ML estimates for possibly hypothetical materials:

Within ML-r2SCAN, orthorhombic Pt<sub>2</sub>NbYP<sub>2</sub> (#31) is found to have a cohesive energy with SOC of 5.75 eV atom⁻¹.